Neural-network predictions for materials that may not exist (not calculations)

CdP2O6 (P-31m)
functional: ML-r2SCAN
phonon free energy at 1000 K: -120 meV/atom

Y2Si5Ga5 (Pmmm)
functional: ML-r2SCAN
C_abs/V of a small sphere in water (700–1350 nm): 2.8 μm²/μm³

Ba2NiAu7 (P-4m2)
functional: ML-r2SCAN
formation energy per atom including spin-orbit coupling: -0.4 eV atom⁻¹

FeTaO4 (P2/c), at 300 K
functional: ML-r2SCAN+U
κ_lat: 9 W/(m·K)

SrCaSi2F12 (P-42m)
functional: ML-r2SCAN
predicted aV (lowest direct gap): -4.6 eV

Li2YPuTe4 (P2/m)
functional: ML-r2SCAN+rVV10 shifted to the HSE06 gap
RI (long-wavelength limit): 2.7

ZnMn2F6 (P-31m)
functional: ML-r2SCAN+U shifted to the HSE06 gap
refractive index for 589 nm light polarised normal to the c axis: 1.5

Zr3Mn9Cd3Hg2TeS19 (I-4m2)
functional: ML-r2SCAN+rVV10
conduction-band effective mass parallel to the ab plane: 0.8 m_e